Compound	Space group	Method	Estimated band gap [eV]
hexagonal potassium cadmium phosphide KCdP	P6<sub>3</sub>/mmc, No. 194	ML-HSE06	1.02